the interface of ZnSe with AlGaAs (Al fraction 0.375), (110) orientation, at the in-plane lattice constant of GaAs was studied in ML-HSE06 + spin-orbit coupling (remark: this method failed a lab check), where its electron barrier from the first layer into the second equals 0.3 eV.
Within ML-HSE06 + spin-orbit coupling, the interface of AlAsP (P fraction 0.5625) with In0.125Al0.0625Ga0.8125As0.75P0.25, (110) orientation, at the in-plane lattice constant of Ge (remark: this method failed a lab check) is found to have an electron barrier from the first layer into the second of 0.1 eV.
Within ML-HSE06 + spin-orbit coupling, the interface of InGaAs (In fraction 0.1875) with GaAsSb (Sb fraction 0.5625), (110) orientation, at the in-plane lattice constant of Ge (remark: this method failed a lab check) is found to have an electron barrier from the first layer into the second of 0.2 eV.
Within ML-HSE06 + spin-orbit coupling, Zn0.3125Cd0.6875Se/AlAs on CdS0.375Se0.625(001) (remark: this method failed a lab check) is found to have an electron barrier from the first layer into the second of 0.6 eV.